Machine-learning estimates (not calculations):

[ML-DFT-r2SCAN] Er4 Lu2 O9(100) slab in #70: surface energy σ = 1.35 J/m2
[ML-r²SCAN and r²SCAN+rVV10] Br2 Sn1 in #164: ion-clamped dielectric constant = 5.12
[ML-HSEsol] Al1 P1 Se1 Zn1 in #160: static dielectric constant ε0 = 9.2
[ML-r²SCAN+U] Cd2 Cr1 O8 V3 in #148 (remark: without LO-TO splitting): top zone-centre optical mode = 663 1/cm
[ML-r²SCAN+rVV10] As7 Cd8 Cr1 P8 in #1: bulk modulus K = 55 GPa
[ML-DFT-r2SCAN] zircon-type HfSiO4(112) slab: surface energy σ = 1.46 J/m2
[ML-r²SCAN, quasi-harmonic to first order] Nb5Ni12Sn5Pd18 in P-42m: average linear CTE at room temperature (r2SCAN) = 11.1 10⁻⁶/K
[ML-DFT-r2SCAN] Ba3 Hf2 O9 Sc1 in #164: bulk modulus K = 153 GPa
[ML-r²SCAN+rVV10] amorphous Zr57Ba43 oxide (remark: a learned potential made the glass): elastic modulus (E) = 72 GPa
[ML-DFT-r2SCAN] W–β-Ga2O3 (-201) interface: interface energy = 0.76 J/m2
[ML-r²SCAN+rVV10 with HSE06 band edges] MgSiSb2 in I-42d, interstitial H, in the growth that favours it most (remark: further charges may be stable): formation energy ΔEf with the Fermi level at the center of the bandgap = 1.54 eV
[ML-r²SCAN+rVV10 with HSE06 band edges] ordered MgSe0.5Te0.5 in #14, Se-on-Mg antisite defect (remark: further charges may be stable): transition level ε(+1/0) measured from the VBM = 0.69 eV
[ML-DFT-PBEsol] ordered Sc1.5Ga1.5NbN4 in #194: bulk modulus K = 235 GPa
[ML-r²SCAN with HSE06's shift] melt-quenched amorphous GeSe (atomic ratio Ge:Se = 24:76) (remark: a learned potential made the glass; this method failed a lab check): predicted optical band gap Eg from the Tauc plot = 1.75 eV
[ML-DFT-r2SCAN] Ni2In3–GaSb (001) interface: interface energy = 0.77 J/m2
[ML-r²SCAN with HSE06 band edges] Ag5 Ba2 La1 S6 in #12, H in an interstitial position, at the chemical potential limit most favorable to the defect (remark: further charges may be stable): formation energy ΔEf with the Fermi level at the center of the bandgap = 1.47 eV
[ML-DFT-HSE06] Hg1 Se4 Y2 in #215: predicted energy band gap = 1.15 eV
[ML-r²SCAN+rVV10] S5 Sn1 Sr2 in #8: effective hole mass = 1.37 m_e
[ML-DFT-r2SCAN] CaYGe2 in C2/m: formation energy per atom = -0.80 eV atom⁻¹
[ML-r²SCAN, quasi-harmonic to first order] F8 La4 Mg1 Ni1 O4 in #2: average linear CTE at room temperature (r2SCAN) = 13.9 10⁻⁶/K
[ML-r²SCAN+rVV10] melt-quenched amorphous Hf19.8Mg18.3La1.6O60.3 (remark: a learned potential made the glass): mass density = 7.07 g/cc
[ML-DFT-r2SCAN] Pd, titanium dissolved at low concentration: solution energy referenced to the solute's elemental chemical potential = -3.23 eV
[ML-DFT-r2SCAN] Ga1 Mn3 O6 in #10: formation energy per atom = -2.04 eV atom⁻¹
[ML-DFT-r2SCAN] LuMn on amorphous HfSiO4 with 4.5 O/nm² between them (remark: a learned potential made the glass; this method failed a lab check): Φm,eff = 3.76 eV